Estimated by a model fitted to DFT

compound & functional & remark & result \\
\hline
Sr$_{2}$Sn(001) with a scandium monoselenide (100) overlayer & ML-predicted r2SCAN+rVV10 & this method failed a lab check: work of separation & separation work 0.67 J/m2 \\
BaZrN$_{2}$(001) with a Sr$_{3}$P$_{4}$(010) overlayer & ML-predicted r2SCAN+rVV10 & - & separation work 0.65 J/m2 \\
lead(111) with a trinickel silicide (110) overlayer & ML-predicted r2SCAN+rVV10 & - & separation work 2.77 J/m2 \\
P-6m2 ZrTe(11-20) on Fm-3m Na2O(111) & ML-predicted r2SCAN+rVV10 & this method failed a lab check: work of separation & separation work 1.27 J/m2 \\
I4/m Ti5Se4(100) on P4/mcc NbTe4(110) & ML-predicted r2SCAN+rVV10 & - & separation work 1.08 J/m2 \\
P63/mmc Lu(10-11) on Fm-3m Rh2P(111) & ML-predicted r2SCAN+rVV10 & - & separation work 3.87 J/m2 \\
Ga$_{2}$AsP(001) [zincblende (100)] with a CZTS(100) overlayer & ML-predicted r2SCAN+rVV10 & - & separation work 0.88 J/m2 \\
Re(0001) on Ti-ended Ti3AlC2(0001) (312 MAX structure) & ML-predicted r2SCAN+rVV10 & this method has passed no lab check, and failed one on pairs that react & ideal work of separation (W$_{sep}$) 5.17 J/m2 \\
titanium diboride (10$\bar{1}$2) with a titanium carbide (100) overlayer & ML-predicted r2SCAN+rVV10 & - & separation work 4.19 J/m2 \\
Pt$_{6}$Si$_{5}$(001) with a strontium(10$\bar{1}$0) overlayer & ML-predicted r2SCAN+rVV10 & - & separation work 2.48 J/m2 \\
Cmcm YGe3(010) on C2/m HgCdO2(11-1) & ML-predicted r2SCAN+rVV10 & this method failed a lab check: work of separation & separation work 3.31 J/m2 \\
aluminum tantalate (001) with an osmium(10$\bar{1}$0) overlayer & ML-predicted r2SCAN+rVV10 & this method failed a lab check: work of separation & separation work 1.75 J/m2 \\